ML estimates for materials that may not exist (not first-principles results):

ML-r²SCAN with HSE06 band edges predicts that Si(001) covered by AgZn, with Sb segregation (remark: this method failed a lab check) has an n-type barrier height of 0.44 eV.